| crystal | space group | case | method | remark | result |
|---|---|---|---|---|---|
| scandium | No. 229 | Se at infinite dilution | ML-DFT (r2SCAN) | - | E$_{sol}$ relative to the pure solute element -2.17 eV |
| NiAgF$_6$ | No. 2 | - | ML-hybrid DFT (HSE06) | - | ε$_{inf}$ 3.97 |
| Li$_4$HgTe$_2$(113) surface | No. 123 | - | ML-r²SCAN+rVV10 | - | ionization energy 4.32 eV |
| OsB2 on InAlP2(110) | - | - | ML-DFT (r2SCAN) | - | γ$_{int}$ 1.52 J/m^2 |
| Ca$_3$W$_2$Se$_9$(2$\bar{1}$$\bar{1}$3) surface | No. 148 | - | ML-DFT (r2SCAN) | - | ionization energy 5.64 eV |
| copper containing dissolved yttrium at 650 kelvin | - | - | ML-DFT (r2SCAN) | - | grain-boundary segregation free energy ΔG$_{seg}$ -1.43 eV |
| La$_3$Sm$_3$Al$_4$Ga$_2$O$_{18}$ | No. 2 | - | ML-DFT (r2SCAN) | - | ε$_{inf}$ 4.24 |
| Tl2In14PtSe7S40 | C2/m | (113) surface | ML-r²SCAN+rVV10 | - | ionization energy 5.59 eV |
| ordered In$_{0.75}$Al$_{0.25}$Sb | No. 121 | Sn-on-In substitution, in the growth that favours it most | ML-r²SCAN+rVV10 with HSE06 band edges | further charges may be stable | formation energy with the Fermi level at midgap 0.21 eV |
| a-Ta$_{23.8}$Hf$_{5.6}$O$_{70.6}$ | - | - | ML-r²SCAN+rVV10 | a learned potential made the glass | E-modulus 99 GPa |
| Ra$_4$Pd$_2$HfSe$_8$(001) surface | No. 119 | - | ML-DFT (r2SCAN) | - | O adsorption energy (r2SCAN) 1.29 eV |
| Y (0001) coating on ZnTiO$_3$ (10$\bar{1}$4) | - | - | ML-r²SCAN+rVV10 | this method failed a lab check | interfacial cleavage energy 3.06 J/m^2 |
| LaCuO$_2$ (01$\bar{1}$2) (R$\bar{3}$m)/PrOCl (001) (P4/nmm) stack | - | - | ML-r²SCAN+rVV10 with HSE06 band edges | 4f levels left out | VBO (LaCuO$_2$ relative to PrOCl) 2.20 eV |
| AlAs/In0.875Ga0.125As on Al0.8125Ga0.1875Sb(001) | - | - | ML-HSE06 + SOC | this method failed a lab check | CBO (In$_{0.875}$Ga$_{0.125}$As relative to AlAs) -0.78 eV |
| Y$_2$Rh$_3$IrSb$_4$ | No. 115 | - | ML-DFT (r2SCAN) | - | formation enthalpy -0.76 eV atom⁻¹ |
| NaInSe$_2$ (10$\bar{1}$4) (R$\bar{3}$m) covered by MgAg (110) (Pm$\bar{3}$m) | - | - | ML-r²SCAN+rVV10 | this method failed a lab check | work of separation (WoS) 0.80 J/m^2 |
| Al (111) coating on MoB$_2$ (01$\bar{1}$2) | - | - | ML-r²SCAN+rVV10 | this method failed a lab check | interfacial cleavage energy 3.09 J/m^2 |
| single-layer GaS in contact with graphite | - | - | ML-r²SCAN+rVV10 with HSE06 band edges | this method failed a lab check | φ$_{Bn}$ 0.99 eV |
| SrNi2Al9 | I41/amd | - | ML-DFT (r2SCAN) | - | predicted band gap E$_g$ 0.00 eV |
| RuSeS | No. 164 | Cl-on-S substitution | ML-hybrid DFT (HSE06) | further charges may be stable | (+1/0) donor level above the valence band 1.09 eV |
| a-GeSiS (atomic ratio Ge:Si:S = 48:20:32) | - | - | ML-r²SCAN+rVV10 | a learned potential made the glass | formation energy -0.11 eV atom⁻¹ |
| Sr$_5$Ge$_2$N$_6$ | No. 15 | As-on-Ge substitution | ML-r²SCAN with HSE06 band edges | further charges may be stable | (0/-1) acceptor level above the valence band 2.28 eV |
| BaAg$_6$Ga$_2$(111) surface | No. 123 | - | ML-DFT (r2SCAN) | - | work function 3.62 eV |
| BiGeSbSe6 | Pca21 | - | ML-DFT (r2SCAN) | - | conduction-band effective mass 0.55 m0 |
| La$_{12}$AsPSe$_5$S$_5$(100) surface | No. 107 | - | ML-r²SCAN+rVV10 | - | work function 2.35 eV |
| β-Al$_{1.5}$In$_{0.25}$Ga$_{0.25}$O$_3$/β-Ga$_{0.75}$Al$_{1.25}$O$_3$ heterojunction on β-AlGaO$_3$(010) | - | - | an ML model of a dielectric-dependent hybrid + SOC | this method failed a lab check | CBO (β-Al$_{1.25}$Ga$_{0.75}$O$_3$ relative to β-Al$_{1.5}$In$_{0.25}$Ga$_{0.25}$O$_3$) 0.41 eV |
| Mg$_4$CrRh$_5$ | No. 123 | - | ML-DFT (r2SCAN) | - | formation enthalpy -0.40 eV atom⁻¹ |
| LiSrLuS$_3$ | No. 119 | - | ML-r²SCAN and PBEsol+U | - | static k value 14.5 |
| AgZn$_2$Ga$_5$ | No. 11 | - | ML-DFT (r2SCAN) | - | plasma frequency 7.09 eV |
| Sn3O2F2 | Pbcn | S on F's site | ML-hybrid DFT (HSE06) | further charges may be stable | (+1/0) donor level above the valence band 0.57 eV |
| La$_2$Pd$_5$Sn$_2$ | No. 123 | - | ML-DFT (r2SCAN) | - | modulus of elasticity in shear 28.9 GPa |
| gadolinium orthotantalate | No. 15 | Gd vacancy (V$_{\mathrm{Gd}}$) diffusion, ion charge: 3, path: the easiest | ML-r²SCAN on a learned potential's paths | - | activation energy for migration 3.26 eV |